| compound | theory | interfacial energy [J/m^2] |
|---|---|---|
| IrGa on an InAs(001) substrate | ML-r²SCAN | 0.75 |